Estimates, from a fitted model

# ML-estimated forbidden gap [eV]; ML-estimated Debye characteristic temperature [K]; ML-estimated thermal conductivity k [W/(cm K)]; ML-estimated linear thermal expansion coefficient [10⁻⁶/K]
K6AlSb3, 1.02 171 0.0078 31.9
Cs2AgBiCl1.8F4.2, 3.27 179 0.00450 21.3
NbPO4, 3.09 454 0.0363 11.1
CsSn0.59Ge0.41Br3 [R3m], 2.01 137 0.00435 28.6
Sr2MoO5, 3.51 367 0.0186 13.5
SrCaBeSb2, 0.78 255 0.0162 14.3
CsBr0.85I0.15, 6.56 141 0.0073 47.9
K2Na2B10O17, 5.15 459 0.0270 20.6
Sr4SiTeO9, 4.32 422 0.0125 12.2
BaCs2In2Te6, 1.63 121 0.00382 23.3
LiSmSiO4, 6.80 514 0.0237 10.8
Rb2CuSiSe4, 2.13 170 0.0065 25.9
K4Zr2.2Y0.8Se15, 1.78 195 0.0083 23.9
BaLuCuS3, 2.41 266 0.0139 13.6
Mg0.08Hg0.92S, 1.32 155 0.0082 7.8
Ba2Tl2Se5, 1.45 153 0.00460 14.6